Calculated results with some random noise added

zinc-blende gallium arsenide, migration of the Ge_Ga–V_Ga pair, charge state -2
functional: approximate r²SCAN
migration barrier for 3D diffusion: 2.18 eV